Estimates, from a fitted model

# ML-estimated bulk modulus K [GPa]; ML-estimated thermal conductivity [W/(m K)]; ML-estimated fusion temperature [K]
K₀.₉₈Na₀.₀₂Ca₂Nb₃O₁₀ | 96 1.9 1755
Sb₁.₉₆Cr₀.₀₄Te₃ | 35.4 1.2 860
MgSb | 42.1 2.9 999
Ta₀.₇₂₇₅V₀.₂₄₂₅In₂ | 92 5.6 1311
Mn₃O | 119 7.9 1628
NiNb₂Se₅ | 54 2.5 1364
CsC₃ | 22.1 4.9 1041
Mn2WO5 | 131 2.6 1633
Bi2Be3 | 60 7.1 1110
AuRuFe | 195 22 1451
AlCCo2 [P63/mmc] | 202 28 1626
EuLiF₄ | 73 3.5 1202
RbHS2O7 | 18.1 1.1 528
Ti₂Nd₂S₇ | 80 0.8 1556
Zn₇O₁₂Pb [R-3] | 153 3.6 1355
Pt₃Ta₃N | 317 4.8 2156
RhSbS4 | 44.1 5.7 1022
Hg₂Nb | 115 17 1222
Ni1.9Cu0.1GeO4 | 196 9 1875
B₅SiNb₂ | 246 47 2613
TiGeRh | 180 5.0 1770
Co₂Zr₉Si₄C₆ | 172 11 2316
RbC | 17.0 2.1 869
Fe2.8Ir0.2Ge | 155 8 1397
Hf₃Ce₄O₁₂ | 163 3.1 2678
Mg₂CaNaI₇ | 16.4 0.49 749
Ce2CuN | 77 8 1483
K₂As₄PtCl₂O₈ | 21.7 1.5 787
WN₀.₉₂₁₂O₀.₀₁₈₈ | 389 31 2478
V₈F [I4/mmm] | 176 19 1897
FeZr₂H₆ | 116 10 1308
Al₀.₈₈Ga₀.₁₂PO₄ | 34.4 3.2 1253